Compound	Symmetry	Case	Theory	Remark	Result
Ir (100)–HfSe2 monolayer interface	-	-	ML-r²SCAN+rVV10 with HSE06 band edges	this method failed a lab check	φ_Bn 0.5 eV
melt-quenched amorphous As28Se16S56	-	-	ML-r²SCAN+D3	a learned potential made the glass	energy of formation per atom 0.0 eV atom⁻¹
Au2CoO4	I4_1/a, No. 88	-	ML-DFT-HSE06	-	high-frequency dielectric constant ε_∞ 7.1
Ra4BaCs6Te3O17	I4/mmm, No. 139	O vacancy (v(O)) diffusion, ion charge: -2, path: the easiest	ML-r²SCAN on a learned potential's paths	-	migration barrier 0.7 eV
Cu4Pr2Sr2Si4S15	C2/m, No. 12	-	ML-DFT-r2SCAN	-	high-frequency dielectric constant ε_∞ 6.0
junction between In0.0625Ga0.9375P0.1875Sb0.8125 and CdSe, coherently strained to (001)-oriented In0.81Al0.19As	-	-	ML-HSE06 with spin–orbit coupling	this method failed a lab check	conduction-band edge of CdSe above that of In0.0625Ga0.9375P0.1875Sb0.8125 -0.6 eV
Be (0001)/MgF2 (110)	-	-	ML-r²SCAN+rVV10 with HSE06 band edges	-	φ_Bn 3.2 eV
MoSc6SmBrO12	Cc, No. 9	Te(Br) defect	ML-r²SCAN with HSE06 band edges	further charges may be stable; 4f levels left out	(0/+) thermodynamic transition level above the valence band edge 0.8 eV